Machine-learning estimates, not calculations

ML-estimated r2SCAN+rVV10 predicts that an YSe(100)/RhTe(10-10) stack has a separation work of 1.4 J m-2.
ML-estimated r2SCAN+rVV10 predicts that Fm-3m GeTe(100) on F-43m ZnS(110) has a separation work of 0.3 J m-2.
ML-estimated r2SCAN+rVV10 predicts that an InGaP<sub>2</sub>(001) [zincblende (100)]/monoclinic Al<sub>2</sub>O<sub>3</sub>(100) stack has a separation work of 0.5 J m-2.
ML-estimated r2SCAN+rVV10 predicts that a Cu<sub>3</sub>TaSe<sub>4</sub>(110)/Sr<sub>2</sub>Nb<sub>2</sub>O<sub>7</sub>(010) stack has a separation work of 0.6 J m-2.
ML-estimated r2SCAN+rVV10 predicts that Fm-3m HgPo(100) on Im-3m Nb(100) has a separation work of 2.8 J m-2.
ML-estimated r2SCAN+rVV10 gives I41/amd TbVO4(110) on F-43m CuI(110) a separation work of 0.4 J m-2.
ML-estimated r2SCAN+rVV10 predicts that Cmcm NiB(111) on Fm-3m GeTe(100) (remark: this method failed a lab check: work of separation) has a separation work of 1 J m-2.
ML-estimated r2SCAN+rVV10 predicts that an AlO<sub>2</sub>H(100)/SrGeTeO<sub>6</sub>(11-20) stack has a separation work of 0.9 J m-2.
ML-estimated r2SCAN+rVV10 predicts that a LaRu<sub>2</sub>(110)/GdAlO<sub>3</sub>(001) stack (remark: this method failed a lab check: work of separation) has a separation work of 2 J m-2.
ML-estimated r2SCAN+rVV10 predicts that Fm-3m Pt(111) on Fd-3m Bi2Ru2O7(100) has a separation work of 1.7 J m-2.
ML-estimated r2SCAN+rVV10 gives a BaPdS<sub>2</sub>(010)/Ca<sub>3</sub>AsN(110) stack a separation work of 0.9 J m-2.
ML-estimated r2SCAN+rVV10 gives a NiSi(111)/TbMg(100) stack a separation work of 3.5 J m-2.
ML-estimated r2SCAN+rVV10 predicts that a ZnCN<sub>2</sub>(110)/Mg<sub>3</sub>Nb<sub>6</sub>O<sub>11</sub>(0001) stack has a separation work of 1.2 J m-2.
ML-estimated r2SCAN+rVV10 gives a Bi<sub>3</sub>Se<sub>4</sub>(0001)/rhombohedral Ga<sub>2</sub>O<sub>3</sub>(0001) stack (remark: this method failed a lab check: work of separation) a separation work of 0.4 J m-2.
ML-estimated r2SCAN+rVV10 predicts that an Al(111)/PbF<sub>2</sub>(111) stack (remark: this method failed a lab check: work of separation) has a separation work of 0.8 J m-2.
ML-estimated r2SCAN+rVV10 gives a Ba<sub>3</sub>SnO(111)/Be(0001) stack a separation work of 1.8 J m-2.